# Properties predicted by machine learning (not calculations)

| Crystal | Space group | Case | Functional | Remark | Result |
|---|---|---|---|---|---|
| Tl (0001) bonded to Nb2O5 (110) (B-type pentoxide structure) | - | - | ML-r²SCAN+rVV10 | this method failed a lab check | separation work 0.58 J m-2 |
| ScAlO3 | Pnma | interstitial H | an ML model of the study of a defect (r²SCAN+rVV10, against HSE06's band edges) | further charges may be stable | defect formation energy E_f (E_F at midgap, most favorable chemical potentials) 2.08 eV |
| Ba4F6O | P6_3mc | - | ML-DFT (r2SCAN) | - | bulk modulus B 52 GPa |
| Ca3GeSe18Zn12 | Pmna | - | ML-r²SCAN+rVV10 | - | predicted E_g 0.61 eV |
| Al2Ca2Hf2O9 | Pbcn | substitutional N on the O site | ML-DD-RSH-CAM | further charges may be stable | (0/−1) charge transition level above the VBM 3.84 eV |
| SiZr4 | C222_1 | - | ML-hybrid DFT (HSE06) | - | predicted E_g 0.00 eV |
| TaIr/InAlAs2 (001) Schottky junction | - | - | ML-DFT (r2SCAN) | - | energy per unit interface area 1.19 J m-2 |
| glassy Pb20Te11.7Bi10O58.3 | - | - | ML-r²SCAN+rVV10 | a learned potential made the glass | density (d) 7.53 g/cm3 |
| ScIn3S6 | P21/m | neutral In vacancy, In-rich | ML-r²SCAN+rVV10 | - | ΔE_f 3.86 eV |
| Al3Pd4Ti | R-3m | - | ML-DFT (r2SCAN) | - | E_form -0.80 eV per atom |
| Cs2ZrI5Cl | I4mm | - | ML-hybrid DFT (HSE06) | - | predicted E_g 2.52 eV |
| C4H8ClNAs2Se | P2_1/c | - | ML-hybrid DFT (HSE06) | - | predicted E_g 3.53 eV |
| CeLiSn | P6_3mc | - | ML-hybrid DFT (HSE06) | - | predicted E_g 0.00 eV |
| BrCa3Ge2N9Na4Rb2 | C2/m | - | ML-DFT (r2SCAN) | - | shear modulus of elasticity 31.0 GPa |
| Ca2Ga3Mo9Zn6(110) slab | P4_2/nbc | - | an ML model of the study of adsorption in HSE06 (starting from r²SCAN+rVV10's structures) | - | E_ads(S) from HSE06 -2.80 eV |
| diamond (carbon) | - | H interstitial defect | ML-hybrid DFT (HSE06) | further charges may be stable | (+1/0) charge transition level above the VBM 1.41 eV |
| ClGeO5SbSn | Pbcn | - | ML-DFT (r2SCAN) | - | electron effective mass 0.69 m_e |
| La4S2SbSi(100) slab | P2/m | - | ML-r²SCAN+rVV10 | - | electron work function 3.23 eV |
| Ba2Ga6MgO12 | P-1 | - | ML-DFT (LDA) | - | electronic part of the relative permittivity (ε_el) 3.43 |
| TaCr/amorphous HfO2 interface | - | - | ML-DFT (r2SCAN) | a learned potential made the glass; this method failed a lab check | gate electrode EWF 3.79 eV |
| Sr0.5Ca0.5Zr0.75Ti0.25O3/LaAlO3 on NdGaO3(001) | - | - | an ML model of a dielectric-dependent hybrid + SOC | this method failed a lab check | electron barrier from Sr0.5Ca0.5Zr0.75Ti0.25O3 into LaAlO3 0.77 eV |
| Ca2Al(ScH)6I·2H2O | P1 | - | ML-hybrid DFT (HSE06) | - | predicted E_g 0.00 eV |
| Mg5O6Sr | C2/m | - | ML-hybrid DFT (HSE06) | - | predicted E_g 5.38 eV |
| β-Al0.75Ga1.25O3/β-In0.25Ga1.75O3 on β-Al0.75Ga1.25O3(001) | - | - | an ML model of a dielectric-dependent hybrid + SOC | this method failed a lab check | electron barrier from β-Al0.75Ga1.25O3 into β-In0.25Ga1.75O3 -0.89 eV |